Estimated by a model fitted to DFT

When α-MoB(001)/trigonal Sb₂Te(0001) is calculated with surrogate r2SCAN+rVV10, the work of separation is 1.3 J/m^2.